Estimates for ideal, clean interfaces

At the ML-predicted r2SCAN+rVV10 level, P4/mmm TiAl(110) on Pnma LaScO3(001) (remark: this method failed a lab check: work of separation) shows a work of separation per unit area of 1.65 J m⁻².